Machine-learning estimates, not calculations

## sinoite (Si2N2O), Si self-interstitial neighboring I replacing N (Si_i–I_N)
surrogate HSE06 results
remark: shallow levels aren't counted
transition level ε(+/2+) measured down from the CBM: 3.95 eV

## alpha-quartz GeO2, S replacing O neighboring Ag replacing Ge (S_O–Ag_Ge)
surrogate HSE06 results
remark: shallow levels aren't counted
transition level ε(3−/2−) measured down from the CBM: 1.17 eV

## 4H-SiC (P63mc), vacancy of C next to interstitial Fe
ML-HSE06 results
remark: shallow levels aren't counted
transition level ε(2+/3+) measured down from the CBM: 2.94 eV

## hexagonal La2O3 (P-3m1, trigonal), F interstitial defect neighboring Ti replacing La (F_i–Ti_La)
surrogate HSE06 results
remark: shallow levels aren't counted
donor ionization energy (0/+): 4.48 eV

## C (Fd-3m), As on C's site next to interstitial vanadium (V, which isn't a vacancy)
ML-estimated HSE06 results
remark: shallow levels aren't counted
transition level ε(−/0) measured down from the CBM: 0.13 eV

## InP, P self-interstitial neighboring F replacing P (P_i–F_P)
surrogate HSE06 results
remark: shallow levels aren't counted
donor ionization energy (0/+): 0.24 eV

## monoclinic ZrO2 (P2_1/c, monoclinic), Sr replacing Zr neighboring Mo replacing Zr (Sr_Zr–Mo_Zr)
ML-estimated HSE06 results
remark: shallow levels aren't counted
transition level ε(0/2+) measured down from the CBM: 4.35 eV

## monoclinic HfO2, N interstitial defect neighboring a F interstitial defect (N_i–F_i)
ML-estimated HSE06 results
remark: shallow levels aren't counted
transition level ε(+/2+) measured down from the CBM: 4.25 eV

## zinc-blende Si0.5Ge0.5 (F-43m, cubic), Cu interstitial defect neighboring P replacing Si (Cu_i–P_Si), an ordered alloy
ML-HSE06 results
remark: shallow levels aren't counted
transition level ε(0/2+) measured down from the CBM: 0.54 eV

## h-BN (P6_3/mmc, hexagonal), Na replacing B neighboring antisite N on the B sublattice (Na_B–N_B)
ML-estimated HSE06 results
remark: shallow levels aren't counted
donor ionization energy (0/+): 4.41 eV

## GaN, vacant Ga site neighboring Si replacing Ga (Va_Ga–Si_Ga)
surrogate HSE06 results
remark: shallow levels aren't counted
transition level ε(2−/−) measured down from the CBM: 1.32 eV

## theta-Al2O3 (C2/m, monoclinic), vacant Al site neighboring Na replacing Al (Va_Al–Na_Al)
ML-predicted HSE06 results
remark: shallow levels aren't counted
transition level ε(−/0) measured down from the CBM: 5.29 eV

## MgO, vacant O site neighboring Sr replacing Mg (Va_O–Sr_Mg)
surrogate HSE06 results
remark: shallow levels aren't counted
donor ionization energy (0/+): 2.67 eV

## diamond cubic Si (Fd-3m), Pt on Si's site next to Zr on Si's site
ML-HSE06 results
remark: shallow levels aren't counted
donor ionization energy (0/+): 0.8 eV